Estimates for ideal, clean interfaces

Cmce Ga(111) on P63/mmc MnAs(10-10); estimated r²SCAN+rVV10; separation work: 1.4 J m-2